Crystal, Symmetry, Theory, Bulk modulus [GPa]
ZrSn(BO3)2, P-1, ML-r2SCAN meta-GGA, 87